These calculated values have been blurred a little, so none is exact

According to approximate HSE06, a Mg_Hf substitution beside lutetium at a hafnium site in monoclinic HfO2 (P21/c) (remark: the host may rearrange around Lu_Hf–Mg_Hf(+1); the host may rearrange around Lu_Hf–Mg_Hf(0)) has a +1/0 level, VBM-referenced of 0.29 eV.

At the approximate HSE06 level, a nearest-neighbor pair of a vacant Cu site and Mg at a Cu site in cuprite Cu2O shows an energy released by the reaction Mg_Cu(+1) + v_Cu(-1) → Mg_Cu–v_Cu(0) of 2.6 eV.

At the approximate HSE06 level, a single Al atom replacing Si with B at a site normally held by C as its nearest neighbour in 3C-SiC (F-43m) shows a binding energy evaluated at the conduction band's bottom of -1.51 eV.

At the approximate HSE06 level, Mg(Al) diffusing via V(Al), q = -4 in θ-Al2O3 shows a migration barrier (along [0 1 0]) of 2.32 eV.

At the approximate HSE06 level, the Al_Si-V_O pair in hafnon (HfSiO4) shows a binding energy in the neutral charge state of 3.42 eV.

At the approximate HSE06 level, the 1NN complex of Al substituting for Hf with the La_Zr substitutional defect in Hf0.5Zr0.5O2 in hafnia's polar orthorhombic form, with Hf and Zr in alternate (001) planes (remark: Al_Hf–La_Zr(0) can rearrange into a lower defect; the host may rearrange around Al_Hf–La_Zr(0); Al_Hf–La_Zr can rearrange into a lower defect) shows a binding energy (positive if they attract) (between neutral defects) of 1.03 eV.

According to approximate HSE06, the 1NN complex of a single La atom replacing Zr with Cl at a site normally held by O in monoclinic ZrO2 has a distance of the +4/+2 level below the conduction band of 4.36 eV.

At the approximate HSE06 level, the Be_Al-Li_Al pair in wurtzite AlN shows a transition level below conduction band (-1/-2) of 3.5 eV.

At the approximate HSE06 level, Be on B's site next to N on B's site in bulk hexagonal BN shows a pair binding energy (Be_B(-1) + N_B(0) → Be_B–N_B(-1)) of 0.35 eV.

At the approximate r2SCAN level, Y hopping via vacancies in GaAs (F-43m) (zinc-blende, on Ga's site, paired with a vacancy of Ga, charge -3) shows a long-range migration barrier (in all three dimensions) of 2.33 eV.

According to approximate HSE06, one F atom in place of a host O atom in the first coordination shell of one Ge atom in place of a host Y atom in cubic Y2O3 has a ε(-1/-2) referenced to the valence band edge of 4.94 eV.

According to approximate HSE06, Y in place of one Ge atom beside F substituting for O in α-quartz GeO2 (remark: Y_Ge can rearrange into a lower defect) has a charge-conserving binding energy for F_O(+1) + Y_Ge(-1) → F_O–Y_Ge(0) of 1.92 eV.

According to approximate HSE06, the P_Si-Ni_i pair in diamond cubic Si has a binding energy (positive if they attract) (Fermi level at mid-gap) of -0.28 eV.

At the approximate HSE06 level, Si on In's site next to Zn on In's site in zinc-blende InP shows an energy released by the reaction Si_In(+1) + Zn_In(-1) → Si_In–Zn_In(0) of 0.26 eV.

At the approximate HSE06 level, interstitial Fe carrying total charge 0 in diamond (unpaired electrons: 2) shows a long-range migration barrier (in all three dimensions) of 0.6 eV.

At the approximate HSE06 level, C on O's site next to P on Si's site in alpha-quartz SiO2 (P3221) shows a binding energy of the neutral pair of 4.4 eV.

At the approximate HSE06 level, the C-on-Ga substitution and C occupying one N site on neighbouring sites in wurtzite GaN shows a binding energy (positive if they attract) (between neutral defects) of 4.17 eV.

At the approximate HSE06 level, the 1NN complex of the Al-on-Sc substitution with an extra H atom between lattice sites in bixbyite Sc2O3 shows a Fermi-level-dependent binding energy at mid-gap of -0.09 eV.

According to approximate HSE06, W on In's site in InGaZnO4 (P2/m) (an ordered alloy) (remark: W_In(+3) may not be converged) has a ε(+3/+2) − E_V of 1.97 eV.

According to approximate HSE06, substitutional Ag on the Zn sublattice next to a missing O atom in B4 ZnO has a binding energy for all-neutral constituents of 1.83 eV.

At the approximate HSE06 level, a vacancy of S next to interstitial H in bulk 2H-WS2 shows a binding energy at E_F = the valence band's top of 1.3 eV.

According to approximate r2SCAN, the +1 state of Zr atom at an interstitial site in SiGe (F-43m) (ordered zinc-blende, unpaired electrons: 3) (remark: If the spin changes on the way, to 1 unpaired electrons, the barrier in r2SCAN could be as low as 1.99 eV; If the spin changes on the way, to 1 unpaired electrons, the barrier in HSE06 could be as low as 2.05 eV) has a migration barrier (in all three dimensions) of 2.07 eV.

According to approximate HSE06, P on the Te sublattice and a single Zn vacancy side by side in zinc-blende ZnTe (remark: P_Te–v_Zn can rearrange into a lower defect) has a stabilization energy of the pair in P_Te(-1) + v_Zn(0) → P_Te–v_Zn(-1) of 0.38 eV.

According to approximate HSE06, substitutional Al on the Ti sublattice next to Mg replacing a Ti atom in rutile TiO2 (remark: sensitive to the host's soft mode; the host may rearrange around Al_Ti–Mg_Ti(+1)) has a binding energy for E_F pinned at the host's own trapped hole's level of 0.67 eV.